Estimates from a network trained on simulations.

formula	symmetry	case	functional	remark	result
(01-2) Sc3VO7 surface	P-1, triclinic	-	ML-DFT-PBEsol	-	valence band maximum below the vacuum level 6.94 eV
W (110) on rock salt-type KCl (110)	-	-	ML-r2SCAN+rVV10	this method failed a lab check	ideal work of separation (W_sep) 0.54 J m⁻²
(11-20) Cr47C48S surface	P-62m, hexagonal	-	ML-DFT (r2SCAN)	-	vacuum work function 4.45 eV
YScAg2S4	Pm, monoclinic	-	ML-r2SCAN+rVV10	-	G 20.5 GPa
Fe3TiO6	R-3, rhombohedral	chlorine incorporated on the oxygen sublattice, in the growth limit that most favours this defect	ML-r2SCAN with HSE06 band edges	further charges may be stable	defect formation enthalpy with the Fermi energy at midgap 2.15 eV
(010) BiAgO2 surface	C2/c, monoclinic	-	ML-DFT (r2SCAN)	-	valence band maximum below the vacuum level 4.74 eV
Pb5Co6Y3	Immm, orthorhombic	-	ML-hybrid DFT (HSE06)	-	estimated bandgap energy 0.00 eV
non-crystalline Hf0.71Si0.2Al0.09O1.235N0.48	-	-	ML-DFT (r2SCAN)	a learned potential made the glass	static dielectric constant 17.2
Sr3Nb4O12F2	R-3m	-	ML-DFT (r2SCAN)	-	G 84 GPa
Y3Au2/ZnO (000-1) Schottky contact	-	-	ML-DFT (r2SCAN)	-	interfacial energy σ -5.17 J m⁻²
(201) PdRhNb6 surface	Pm-3, cubic	-	ML-DFT (r2SCAN)	-	surface energy 2.61 J m⁻²
In2H3NaSe8O2	P-1, triclinic	-	ML-hybrid DFT (HSE06)	-	electronic contribution to the dielectric constant 5.08
lutetium orthovanadate	I41/amd, tetragonal	hydrogen interstitial	ML-DD-RSH-CAM	further charges may be stable	charge-state transition level (0/+1) referenced to the VBM 3.34 eV
non-crystalline Si0.87Nb0.08Sc0.05O1.204N0.541	-	-	ML-DFT (r2SCAN)	a learned potential made the glass	estimated gap with tail states 2.30 eV
(110) Al2Re3B surface	P4132, cubic	-	ML-DFT (r2SCAN)	-	DFT-r2SCAN HCOO adsorption energy -2.69 eV
ThAcP2	R-3m, rhombohedral	-	ML-DFT (r2SCAN)	-	bulk modulus B 90 GPa